| Compound | Symmetry | Case | Functional | Remark | Result |
|---|---|---|---|---|---|
| La₆Au₂N₄O₃ | P1, triclinic | - | ML-DFT-r2SCAN | - | bulk modulus 101 GPa |
| SrB₂S₄ | P4/nbm, tetragonal | - | ML-r2SCAN+rVV10 | - | average LTC at 300 K excluding isotope scattering, from r2SCAN Boltzmann transport calculations 7.6 W/(m K) |
| Sc₄AsS₂ | Cmcm, orthorhombic | - | ML-r2SCAN+rVV10 | - | bulk modulus 99 GPa |
| Ga₂SeS₂ | I4₁md, tetragonal | - | ML-GW (G0W0 from r2SCAN) | - | predicted electronic band gap 3.98 eV |
| RbSr₂I₅ | I4/mcm, tetragonal | - | ML-r2SCAN+D4 | - | G 9.5 GPa |
| Ag14ZnBi | P4mm | - | ML-DFT-r2SCAN | - | ω_p 5.61 eV |
| ordered Hg₀.₂Cd₀.₈Se | I4̄, tetragonal | - | ML-DFT-r2SCAN | - | G 14.9 GPa |
| Sr3V4O9 | P3m1 | - | ML-DFT-PBEsol | - | predicted electronic band gap 0.00 eV |
| Be₂CaGeS₄ | I4̄2m, tetragonal | migration of the beryllium interstitial, ion charge: 1, path: the easiest | ML-HSE06 on a learned potential's paths | - | E_mig 0.53 eV |
| ZnGeO₂(010) surface | P2₁2₁2₁, orthorhombic | from the bulk band edges | ML-DFT-r2SCAN | - | VBM depth below vacuum 5.93 eV |
| Sr₀.₅Pb₀.₅Sn₀.₇₅Ti₀.₂₅O₃–LaₓY₁₋ₓScO₃ (x = 0.5) heterointerface, (001) orientation, at the in-plane lattice constant of PrScO₃ | - | - | an ML model of a dielectric-dependent hybrid + SOC | this method failed a lab check | valence-band offset (Sr₀.₅Pb₀.₅Sn₀.₇₅Ti₀.₂₅O₃ minus La₀.₅Y₀.₅ScO₃) 0.61 eV |
| amorphous germanium-silicon-selenium (3 at.% Ge, 22 at.% Si and 75 at.% Se) | - | - | ML-r2SCAN+D3 | a learned potential made the glass | E_form -0.26 eV per atom |